ML-r2SCAN+rVV10 predicts that amorphous Ge35Sb11Te24Se30 (remark: a learned potential made the glass) has a mass density of 5.19 g/cm^3.

ML-r2SCAN predicts that amorphous Al73Sn27 (remark: a learned potential made the glass) has a mass density of 4.62 g/cm^3.

ML-r2SCAN+rVV10 gives glassy Al34.4P2.7Si1.5O61.4 (remark: a learned potential made the glass) a mass density of 3.07 g/cm^3.

ML-r2SCAN+rVV10 predicts that glassy Al14.4Hf10.7Y6.6Si5.2O63.2 (remark: a learned potential made the glass) has a mass density of 5.52 g/cm^3.

ML-r2SCAN+rVV10 gives glassy Si27.4Ba14.1O37.4N21 (remark: a learned potential made the glass) a mass density of 3.91 g/cm^3.

ML-r2SCAN+rVV10 predicts that glassy bismuth-selenium-sulfur (17 at.% Bi, 67 at.% Se and 16 at.% S) (remark: a learned potential made the glass) has a mass density of 4.64 g/cm^3.

ML-r2SCAN+rVV10 gives glassy germanium-selenium-sulfur (5 at.% Ge, 68 at.% Se and 27 at.% S) (remark: a learned potential made the glass) a mass density of 3.62 g/cm^3.

ML-r2SCAN+rVV10 gives amorphous Ga35Sn30In18Al17 oxide (remark: a learned potential made the glass) a mass density of 5.76 g/cm^3.

ML-r2SCAN predicts that melt-quenched amorphous nickel-molybdenum-lanthanum (50 at.% Ni, 28 at.% Mo and 22 at.% La) (remark: a learned potential made the glass) has a mass density of 8.29 g/cm^3.

ML-r2SCAN+rVV10 predicts that amorphous Si45Na26Al23Sr6 oxide (remark: a learned potential made the glass) has a mass density of 2.56 g/cm^3.

ML-r2SCAN+rVV10 predicts that glassy germanium-antimony-tellurium-selenium (39 at.% Ge, 23 at.% Sb, 26 at.% Te and 12 at.% Se) (remark: a learned potential made the glass) has a mass density of 5.51 g/cm^3.

ML-r2SCAN+rVV10 gives glassy Si34.1Al2.2O48.5N15.3 (remark: a learned potential made the glass) a mass density of 2.49 g/cm^3.